| Formula | Symmetry | System | Functional | Phonon frequency at which cumulative κ$_{lat}$ reaches 50% of the total [cm⁻¹] |
|---|---|---|---|---|
| Be2CdNiTe2S2 | P4/mmm | at 300 K | ML-r²SCAN+rVV10 | 56.6 |
| Sr$_{2}$MnO$_{2}$Br$_{2}$ | I4/mmm | at 300 K | ML-r²SCAN+U | 57.5 |
| Ba3Al13ZnInSe24S | P1 | at 300 K | ML-r²SCAN+rVV10 | 28.9 |
| Sn2YSbO6 | C2/c | at 300 K | ML-r²SCAN | 38.9 |
| Sr$_{6}$CaZr(AlO$_{3}$)$_{6}$ | R-3 | at 300 K | ML-r²SCAN | 51.2 |
| Ba$_{2}$InAlO$_{5}$ | P-43n | at 300 K | ML-r²SCAN | 53.3 |
| Y(OH)$_{2}$Cl | Pnma | at 300 K | ML-r²SCAN+rVV10 | 70.9 |
| NaGaHfS$_{4}$ | Cmcm | at 300 K | ML-r²SCAN | 44.0 |
| CdGa$_{2}$SnP$_{4}$ | I-42m | at 300 K | ML-r²SCAN+rVV10 | 47.4 |
| CsNdHf$_{2}$SIBr$_{9}$ | P-1 | at 300 K | ML-r²SCAN+rVV10 | 19.8 |
| Fe$_{2}$HfO$_{5}$ | C2/c | at 300 K | ML-r²SCAN+U | 58.1 |
| Cr(SeO$_{3}$)F | P2$_{1}$/c | at 300 K | ML-r²SCAN | 59.1 |
| SrNiLaSbO$_{6}$ | P-1 | at 300 K | ML-r²SCAN | 53.8 |
| Ca$_{2}$Ge$_{6}$Ru$_{3}$Se$_{15}$O$_{3}$ | P-3 | at 300 K | ML-r²SCAN | 35.4 |
| Na2CdAg2HgF8 | P-1 | at 300 K | ML-r²SCAN | 35.0 |
| Au2SiS3 | Cc | at 300 K | ML-r²SCAN+rVV10 | 25.1 |